These calculated values have been blurred a little, so none is exact

Q: What does approximate HSE06 give for a single F atom replacing O adjacent to the N_O substitutional defect in rutile GeO2?
A: The complex binding energy with E_F at mid-gap is 0.37 eV.

Task: estimate the approximate HSE06 result for a complex of the V_O defect and Si substituting for Ga at nearest-neighbour separation in InGaZnO4 in P2/m (an ordered alloy).
Answer: binding energy (positive if they attract) (Si_Ga(+1) + v_O(+2) → Si_Ga–v_O(+3)) -0.66 eV

Q: What does approximate HSE06 give for Cl on the S sublattice and substitutional Ti on the Mo site side by side in 2H-MoS2?
A: The binding energy of the neutral pair is 1.21 eV.

Q: What does approximate HSE06 give for a complex of substitutional B on the Ga site and substitutional Ga on the As site at nearest-neighbour separation in zinc-blende GaAs in F-43m (remark: B_Ga–Ga_As can rearrange into a lower defect)?
A: The binding energy (positive if they attract) (B_Ga(0) + Ga_As(-1) → B_Ga–Ga_As(-1)) is 0.27 eV.